Calculated results with some random noise added

approximate HSE06 gives Al on Si's site next to a vacancy of Si in 3C-SiC [F-43m] (remark: Al_Si–v_Si(0) can rearrange into a lower defect; Al_Si–v_Si(-1) can rearrange into a lower defect; Al_Si–v_Si can rearrange into a lower defect) a (0/1−) charge transition level above the VBM of 0.52 eV.
approximate HSE06 predicts that the La_Hf–Ti_Hf pair in ZrHfO4 [Pc, #7] (long-range-ordered alloy) has a (0/1−) charge transition level above the VBM of 0.81 eV.
approximate HSE06 gives the C_O–H_i pair in monoclinic HfO2 [P21/c, #14] a (1−/3−) charge transition level above the VBM of 5.26 eV.
approximate HSE06 gives S on N's site next to a vacancy of N in wurtzite AlN [P63mc] a (3+/2+) charge transition level above the VBM of 0.45 eV.
approximate HSE06 predicts that the C_O–Mg_Ga pair in monoclinic Ga2O3 has a (1−/2−) charge transition level above the VBM of 3.49 eV.
approximate HSE06 gives Vac_Al in corundum (Al2O3) (remark: v_Al can rearrange into a lower defect) a (1−/2−) charge transition level above the VBM of 1.59 eV.